Estimates, from a fitted model

Each compound, then its ML-estimated melting point [K]
K2SeS4 (Fm-3m) 576
Tl₃SbI₆ 609
aluminum selenide AlSe 1375
SnH2 299
calcium strontium fluoride Ca₀.₇₈Sr₀.₂₂F₂ 1538
SrClI 975
AuP 967
barium tantalum titanium oxide Ba₃Ta₂TiO₁₀ 2136
Cr3Co5 1552
tetragonal Sm-Zn compound SmZn₄ (I4/mmm, #139) 1212
tetragonal gadolinium nitride GdN₂ (I4/mmm, #139) 1866
TaLuY₂P₆O₂₂ 1528
monoclinic NaSeHfAs (P2₁/c, #14) 1628
Sr-Al-Rh compound Sr₆Al₁₆Rh₇ 1440
Ce-Ta compound CeTa 1555
TeZn₂ 974
PrZn2 (Imma) 1171
H₈CeO₆ 597
potassium cesium chloride K₀.₂₉Cs₀.₇₁Cl 891
sodium gadolinium chloride NaGdCl₄ 866
Ag₀.₃₅Bi₀.₅₅Br₀.₆I₁.₄ 632
potassium praseodymium bromide K₃PrBr₆ 914
rubidium ytterbium cadmium fluoride RbYb₃CdF₁₂ 1283
ZnCaSiS₄ 1333
iron iodide FeI₃ 619
GaCdSbSe 1138
scandium bromide ScBr₃ 1009
aluminum oxide AlO 1923
B₄Pd 1753
LiBi2I7 662
Tb-In-Os compound Tb₂₆In₉Os₈ 1442
Co3Cl2Se2 935